Please note that all values here are machine-learned estimates of the indicated method's results, not actual calculations or measurements. Some random noise has been added.

For reference, the ML-predicted HSE06 hybrid DFT binding energy (positive if they attract) (between neutral defects) for the silver–tantalum complex (Ag(Ge)–Ta(Ge)) in zinc-blende SiGe (an ordered alloy) is about 1.17 eV.
The entry for the Mn interstitial trapped by the vacancy-dopant cluster Bi2V in diamond cubic silicon records the ML-predicted HSE06 hybrid DFT sequential binding energy (energy with which the preformed neutral cluster holds one further neutral interstitial) as about 2.16 eV.
ML-predicted HSE06 hybrid DFT puts the E_b (neutral defects, > 0 is attractive) for Ba_Ge-Ta_i in Ge at 2.7 eV.
[ML-predicted HSE06 hybrid DFT] The capture energy (drop in energy on adding one neutral interstitial to the neutral cluster) for Cr at an interstitial site held at the dopant-decorated vacancy SV in germanium is about 3.1 eV.
The table lists the ML-predicted HSE06 hybrid DFT association energy (positive means attraction) for neutral defects for an interstitial platinum atom complexed with an interstitial chlorine atom (Pt_i–Cl_i) in Si as 0.8 eV.
At the ML-predicted HSE06 hybrid DFT level, the E_bind for neutral defects (energy cost of separating the pair) for rhenium at a substitutional site neighboring antimony at a substitutional site in diamond-cubic Ge (Fd-3m, no. 227) is 1.6 eV.
For a defect pair of an In atom occupying a Ge lattice site and interstitial Zn in zinc-blende SiGe (compositionally ordered alloy), we find the ML-predicted HSE06 hybrid DFT binding energy (positive if they attract) (between neutral defects) to be 1.07 eV.
In ML-predicted HSE06 hybrid DFT, the incremental interstitial binding energy associated with the B_i defect added to a single Sb4V defect in diamond-cubic Ge (Fd-3m) (remark: all defects neutral) is about 3.0 eV.
The predicted binding energy (positive if they attract) (between neutral defects) for the Ni_Ge–Ruᵢ center in zinc-blende Si₀.₅Ge₀.₅ (modeled as an ordered alloy), using ML-predicted HSE06 hybrid DFT, is 1.56 eV.
The trapping energy (energy released when the neutral cluster binds one more neutral interstitial) that ML-predicted HSE06 hybrid DFT assigns to an interstitial C atom trapped by a vacancy with one Be on neighbouring lattice sites in diamond-cubic germanium is about 4.83 eV.
We report the ML-predicted HSE06 hybrid DFT interstitial trapping energy for a vacancy with one In on neighbouring lattice sites in diamond-cubic Ge (Fd3̄m) after capturing a single B interstitial (remark: all defects neutral) as 4.5 eV.
Estimated binding energy (positive if they attract) (between neutral defects) for a platinum interstitial defect paired with a boron interstitial defect in zinc-blende SiGe (atomically ordered alloy) (ML-predicted HSE06 hybrid DFT): 1.5 eV.
Going by ML-predicted HSE06 hybrid DFT, the total binding energy (neutral cluster relative to all its separate neutral parts, positive if bound) for the dopant-decorated vacancy N2BeV in Si should be 6.50 eV.
The ML-predicted HSE06 hybrid DFT value of the interstitial trapping energy for the defect in α-germanium made by adding one N atom in an interstitial position to a vacancy decorated with four Sn on adjacent substitutional sites (remark: all defects neutral) is 3.2 eV.
With ML-predicted HSE06 hybrid DFT, the binding energy (positive if they attract) (between neutral defects) for the Zn–W complex (Zn_Si–W_i) in diamond cubic Si (Fd-3m) is 2.08 eV.
Note that the ML-predicted HSE06 hybrid DFT interstitial binding energy (relative to the existing neutral cluster and a distant neutral interstitial, positive if bound) for S at an interstitial site trapped by the vacancy-centred Sb3V cluster in silicon (Si) is about 1.8 eV.
